Estimates from a network trained on simulations for materials that may not exist (not first-principles results):

ML-DFT (r2SCAN) run on GaPd6Ca (Amm2) finished: minimum unscreened plasma energy over polarizations = 3.4 eV
ML-r2SCAN+rVV10 run on BiNi (Pmma) finished: estimated band gap in the presence of spin-orbit coupling = 0.0 eV
ML-DFT (r2SCAN) run on AlRbLa2S5 (Cmc21) finished: electron effective mass including polaronic renormalisation = 1.5 m_0
ML-r2SCAN shifted to the HSE06 gap run on SnSr4O6 (R-3c) finished: Δn (long-wavelength limit) = 0.018